Estimates, from a fitted model

Columns: ML-estimated energy gap [eV]; ML-estimated elastic modulus [GPa]; ML-estimated high-frequency dielectric constant
DyInO3 is 3.7 170 3.80
Li0.4Cu1.6ZnSnS4 is 1.6 71 6.7
CsMnBr2.3F0.7 is 4.7 22 3.03
Au2GeK2S4 is 2.9 23 5.00
TiB66 is 1.3 420 9.0
CdNa2S5SiSr is 3.4 51 4.45
Y2SnS4.8Se0.2 is 1.7 90 7.4
Cs2S4Zn3 is 4.0 46 4.32